The (110) surface of Mg2InPN4 in I-42m was studied in ML-r2SCAN+rVV10, where its E$_{surf}$ equals 2.14 J m-2.

Within an ML model of a dielectric-dependent hybrid with spin–orbit coupling, La$_{0.5}$Y$_{0.5}$Al$_{0.25}$Sc$_{0.75}$O$_3$/YInO$_3$, (001) orientation, at the in-plane lattice constant of YInO$_3$ (remark: this method failed a lab check) is found to have a hole barrier from La$_{0.5}$Y$_{0.5}$Al$_{0.25}$Sc$_{0.75}$O$_3$ into YInO$_3$ of -0.17 eV.

CdCl$_2$ in bilayer form was studied in ML-r2SCAN+rVV10 (remark: this method failed a lab check), where its interfacial work of separation equals 0.181 J m-2.

Within ML-r²SCAN, FeTaSi amorphous alloy (atomic ratio Fe:Ta:Si = 65:6:29) (remark: a learned potential made the glass) is found to have a formation energy E$_f$ of -0.10 eV per atom.

Within ML-r²SCAN, Tb$_3$Ta$_3$Si$_2$Hg$_4$O$_{20}$ in I4$_1$/amd, #141 is found to have an average electron effective mass of 0.46 m0.

Within ML-r2SCAN+rVV10, SbSe$_2$Br$_2$ in bilayer form (remark: this method failed a lab check) is found to have an interfacial work of separation of 0.227 J m-2.

Within ML-HSE06 with spin–orbit coupling, Ge$_{0.9375}$Si$_{0.0625}$/Mg$_{0.6875}$Cd$_{0.3125}$S, (001) orientation, at the in-plane lattice constant of Si$_{0.71875}$Ge$_{0.28125}$ (remark: this method failed a lab check) is found to have a hole barrier from Si$_{0.0625}$Ge$_{0.9375}$ into Cd$_{0.3125}$Mg$_{0.6875}$S of 2.49 eV.

C on N's site in Ra12Mo3WN16 in P-31m was studied in an ML model of the study of a defect (r2SCAN, against HSE06's band edges) (remark: further charges may be stable), where its defect formation enthalpy at mid-gap E$_F$ under the growth conditions most favourable to the defect equals 2.12 eV.

an amorphous SiO$_2$–HfO$_2$ dielectric stack incorporating a layer of Ag–Mg–O with cation fractions of 75% Ag and 25% Mg was studied in ML-r²SCAN (remark: a learned potential made the glass; this method failed a lab check; the HfO2 is largely crystalline), where its change in threshold voltage equals -0.859 V.

CaHfSc$_2$Zn$_4$Sb$_2$O$_{15}$ in P1, #1 was studied in ML-r²SCAN, where its heat of formation equals -2.47 eV per atom.

Within ML-r2SCAN+rVV10, NiSi$_3$P$_4$(100) (I$\bar{4}$2m) with an AgAlS$_2$(103) (I$\bar{4}$2d) overlayer (remark: this method failed a lab check) is found to have a separation work of 1.11 J m-2.

Ca2SrBi2 in Cmc21 (at 300 K) was studied in ML-r2SCAN+rVV10, where its isotope-pure lattice thermal conductivity (LTC) equals 0.92 W/m-K.

A (10$\bar{1}$0) slab of SrRh$_3$Cu$_2$ in P6/mmm, #191 was studied in ML-r²SCAN, where its meta-GGA (r2SCAN) adsorption energy for *H equals -0.86 eV.

CsLi6(BO3)2F in Pnma (at 300 K) was studied in ML-r²SCAN, where its isotope-pure lattice thermal conductivity (LTC) equals 1.45 W/m-K.

Within ML-r2SCAN+rVV10, NaAsSe$_2$ in Cc, #9 (remark: without LO-TO splitting) is found to have a maximum zone-center phonon frequency (no LO-TO splitting) of 268 cm^-1.

Within ML-r2SCAN with HSE06 band edges, Y$_\text{Ca}$ in calcium nitride fluoride (Ca$_2$NF) in Fd$\bar{3}$m, #227 (remark: further charges may be stable) is found to have an E(+/0) - E$_{VBM}$ of 2.26 eV.

Within ML-r2SCAN+rVV10, Y$_3$SbMn in P6$_3$/mmc, #194 is found to have a ħω_p of 1.91 eV.

A (103) slab of Li$_6$TeS$_2$ in I4/mmm, #139 was studied in ML-RPBE, where its E$_{ads}$(H) from RPBE equals 1.52 eV.

Within ML-HSE06, BeSi$_3$B$_{12}$As$_4$ in Cmc2$_1$, #36 is found to have an estimated VBM–CBM gap of 1.87 eV.

Within ML-r²SCAN, InP(110) contacted by Ru$_2$B$_3$ is found to have a specific interfacial energy of 1.17 J m-2.

Within ML-HSE06 with spin–orbit coupling, Ga$_{0.625}$Al$_{0.375}$Sb/In$_{0.1875}$Ga$_{0.8125}$As$_{0.1875}$Sb$_{0.8125}$, (001) orientation, at the in-plane lattice constant of GaSb (remark: this method failed a lab check) is found to have an electron barrier from Al$_{0.375}$Ga$_{0.625}$Sb into In$_{0.1875}$Ga$_{0.8125}$As$_{0.1875}$Sb$_{0.8125}$ of -0.61 eV.

Na$_4$Ca$_3$Mn$_3$O$_{11}$ in C222, #21 was studied in ML-r2SCAN+U (remark: without LO-TO splitting), where its maximum zone-center phonon frequency (no LO-TO splitting) equals 700 cm^-1.

Within ML-r2SCAN+rVV10, the 1T-TaS$_2$/monolayer MoTe$_2$ junction is found to have a work of adhesion W$_{adh}$ for rigid separation of 0.34 J m-2.

Interstitial Se (Se$_\text{i}$) diffusion in Y$_2$PSe in P6$_3$/mmc, #194 (path: the easiest) was studied in ML-r2SCAN on a learned potential's paths, where its migration energy barrier equals 0.80 eV.